# Approximate values from a learned model for known or invented materials (not first-principles results)

At the ML-r²SCAN level, Al₆Ga₃Fe₄Ru₃ (P4/m, #83) shows an interband ε2 (5 eV) of 11.8. At the ML-r²SCAN level, ZnIn₂Co₃Pt₃Rh₃ (Pmm2, #25) shows an interband ε2 (5 eV) of 6.60. According to ML-r²SCAN, CaAg₄Mn₄ (I4/m, #87) has an interband ε2 (5 eV) of 4.61. According to ML-r²SCAN, SrGaZn₂In (Cm, #8) has an interband ε2 (5 eV) of 4.27. At the ML-r²SCAN level, Ni3Ir2 (R-3m) shows an interband ε2 (5 eV) of 5.66. At the ML-r²SCAN level, Al5Ir2Bi (I4/mcm) shows an interband ε2 (5 eV) of 10.6. According to ML-r²SCAN, Mg₅Ir₂Ag (Pbam, #55) has an interband ε2 (5 eV) of 4.66. At the ML-r²SCAN level, LaNiAlGa (P-3m1, #164) shows an interband ε2 (5 eV) of 8.8. At the ML-r²SCAN level, Mg₂FeIr₂Pd₂Ru (I-4m2, #119) shows an interband ε2 (5 eV) of 5.85. At the ML-r²SCAN level, Sr₂Pd₅Cu₅ (Pmc2₁, #26) shows an interband ε2 (5 eV) of 4.59. According to ML-r²SCAN, Sc₂VRu₃ (P-3m1, #164) has an interband ε2 (5 eV) of 13.0. According to ML-r²SCAN, Nb5Si4 (P41212) has an interband ε2 (5 eV) of 11.8.